Estimates from a network trained on simulations (not simulated directly):

Calculations on tetragonal ZrH<sub>2</sub>(101) on tetragonal ZrGeO<sub>4</sub>(001) with ML-r²SCAN+rVV10 (remark: this method failed a lab check) yield a W<sub>sep</sub> of 1.56 J/m2. With ML-r²SCAN+rVV10, we obtain for orthorhombic SrSnO<sub>3</sub>(010) on SnSe(010) [Cmcm] (remark: this method failed a lab check) a W<sub>sep</sub> of 0.95 J/m2.